Machine-learning estimates, not calculations

Crystal, Functional, Remark, Result
Fm-3m NdSb(100) on Fm-3m Co(111), ML-predicted r²SCAN+rVV10, -, work of separation (WoS) 2.3 J/m^2
P63/mmc Hf(10-10) on Fm-3m HoTe(100), ML-predicted r²SCAN+rVV10, -, work of separation (WoS) 1.92 J/m^2
Rh(001) on top of rock salt-structured LiCl(001), ML-predicted r²SCAN+rVV10, this method failed a lab check: a work of adhesion's change between two substrates, interfacial cleavage energy 0.64 J/m^2
α-Tl(0001)/cubic TaN(100), ML-predicted r²SCAN+rVV10, -, work of separation (WoS) 1.12 J/m^2
tetragonal Nb5Te4(100)/cubic TiRu(111), ML-predicted r²SCAN+rVV10, -, work of separation (WoS) 2.46 J/m^2
C2/c Li3TaO4(001) on Fdd2 Sr3As4(110), ML-predicted r²SCAN+rVV10, -, work of separation (WoS) 0.74 J/m^2
hexagonal Cr2AlC(0001)/tetragonal MoO2(101), ML-predicted r²SCAN+rVV10, -, work of separation (WoS) 3.58 J/m^2
Ni(111) on top of FeB-structured TiSi(110), ML-predicted r²SCAN+rVV10, "this method has passed no lab check, and failed one on pairs that react", interfacial cleavage energy 3.87 J/m^2
Pd(001) on top of CrB-structured VB(111), ML-predicted r²SCAN+rVV10, "this method has passed no lab check, and failed one on pairs that react", interfacial cleavage energy 4.31 J/m^2
tetragonal Nb4N5(001)/tetragonal Nb3Si2(100), ML-predicted r²SCAN+rVV10, -, work of separation (WoS) 3.48 J/m^2
body-centered cubic V(110)/anti-ThCr2Si2-type La2BiO2(103), ML-predicted r²SCAN+rVV10, -, work of separation (WoS) 2.3 J/m^2
Pnnm PtGe2(101) on R-3m CuInO2(01-12), ML-predicted r²SCAN+rVV10, this method failed a lab check: work of separation, work of separation (WoS) 1.29 J/m^2
body-centered cubic W(100)/cubic BeS(100), ML-predicted r²SCAN+rVV10, this method failed a lab check: work of separation, work of separation (WoS) 2.77 J/m^2
bixbyite-type Pr2O3(110)/cubic Cu3TaSe4(110), ML-predicted r²SCAN+rVV10, -, work of separation (WoS) 1.12 J/m^2
I4/mmm Pt2Si(101) on Cmcm LaRh(001), ML-predicted r²SCAN+rVV10, -, work of separation (WoS) 2.79 J/m^2
P21/m NbSe3(001) on Fm-3m LaH2(110), ML-predicted r²SCAN+rVV10, -, work of separation (WoS) 1.73 J/m^2